Output of a DFT surrogate for possibly hypothetical materials.

Compound	Functional	Remark	Φ$_{Bn}$ [eV]
PtSi(100) [Pnma]/CaO(100) [Fm$\bar{3}$m] contact, fit 2	ML-r²SCAN+rVV10 with HSE06 band edges	this method failed a lab check	1.81
Nb(110) [Im$\bar{3}$m]/BiInO$_3$(100) [Pna2$_1$] contact	ML-r²SCAN+rVV10 with HSE06 band edges	this method failed a lab check	1.51